A fitted model's guesses for real and hypothetical materials (not calculations).

[ML-DFT-r2SCAN] Ca3GeS5 in R3m: orientation-averaged linear expansion coefficient α(300 K) = 14 ×10⁻⁶ K⁻¹
[ML-r2SCAN, quasi-harmonic to first order] Sr3BiO3Cl3 in Pnma: αV/3 at 300 K (r2SCAN) = 17 ×10⁻⁶ K⁻¹
[ML-r2SCAN, quasi-harmonic to first order] Mg12Zn5Ga6Si2Ni4 in P4mm: αV/3 at 300 K (r2SCAN) = 18 ×10⁻⁶ K⁻¹
[ML-r2SCAN, quasi-harmonic to first order] IrB in Cmcm: αV/3 at 300 K (r2SCAN) = 6 ×10⁻⁶ K⁻¹